According to ML-r²SCAN with HSE06's shift, melt-quenched amorphous Hf0.49Si0.26Bi0.25Ox (remark: a learned potential made the glass; this method failed a lab check) has a predicted optical band gap (Tauc) of 4.32 eV.
According to ML-r²SCAN with HSE06's shift, melt-quenched amorphous Hf0.54Al0.32Sr0.14Ox (remark: a learned potential made the glass; this method failed a lab check) has a predicted optical band gap (Tauc) of 5.66 eV.
According to ML-r²SCAN with HSE06's shift, melt-quenched amorphous In0.67W0.24Ba0.09Ox (remark: a learned potential made the glass; this method failed a lab check) has a predicted optical band gap (Tauc) of 3.53 eV.
According to ML-r²SCAN with HSE06's shift, melt-quenched amorphous TaNbOx (Ta:Nb = 52:48) (remark: a learned potential made the glass; this method failed a lab check) has a predicted optical band gap (Tauc) of 4.29 eV.
According to ML-r²SCAN with HSE06's shift, melt-quenched amorphous Ca0.48La0.28Zr0.19Hf0.05Ox (remark: a learned potential made the glass; this method failed a lab check) has a predicted optical band gap (Tauc) of 5.05 eV.
According to ML-r²SCAN with HSE06's shift, melt-quenched amorphous Sn0.52Si0.25Zn0.23Ox (remark: a learned potential made the glass; this method failed a lab check) has a predicted optical band gap (Tauc) of 2.86 eV.
According to ML-r²SCAN with HSE06's shift, melt-quenched amorphous Hf0.51Te0.25Al0.24Ox (remark: a learned potential made the glass; this method failed a lab check) has a predicted optical band gap (Tauc) of 4.22 eV.
At the ML-r²SCAN with HSE06's shift level, amorphous C91La9 oxide (remark: a learned potential made the glass; this method failed a lab check) shows a predicted optical band gap (Tauc) of 5.93 eV.